ML-r²SCAN gives LaIn2AsGe in Cmcm an interband imaginary permittivity ε″ at 5 eV of 7.02.
ML-r2SCAN+rVV10 gives GeZr2Te4 in C2/m, monoclinic an interband imaginary permittivity ε″ at 5 eV of 9.8.
ML-r²SCAN gives Sr4Pt3Sn in Pmm2 an interband imaginary permittivity ε″ at 5 eV of 4.65.
ML-r²SCAN predicts that NiTi4Nb5 in P4/mmm has an interband imaginary permittivity ε″ at 5 eV of 12.2.
ML-r²SCAN predicts that IrPtRhAl in F-43m, cubic has an interband imaginary permittivity ε″ at 5 eV of 6.91.
ML-r²SCAN gives MgCu5Hg7 in Imm2, orthorhombic an interband imaginary permittivity ε″ at 5 eV of 3.18.
ML-r²SCAN gives TiVSiN in P-3m1, trigonal an interband imaginary permittivity ε″ at 5 eV of 10.8.
ML-r²SCAN predicts that Sm2ZnSn2 in P4/mbm, tetragonal has an interband imaginary permittivity ε″ at 5 eV of 7.93.
ML-r²SCAN predicts that LaMg2Pd3 in P6/mmm, hexagonal has an interband imaginary permittivity ε″ at 5 eV of 5.22.
ML-r²SCAN gives Hf4Nb15Fe2Mo18 in I-4m2 an interband imaginary permittivity ε″ at 5 eV of 17.3.
ML-r²SCAN predicts that ScTiCu2 in I4/mmm, tetragonal has an interband imaginary permittivity ε″ at 5 eV of 8.8.
ML-r²SCAN predicts that HfGaCu15Au3 in Fddd, orthorhombic has an interband imaginary permittivity ε″ at 5 eV of 5.96.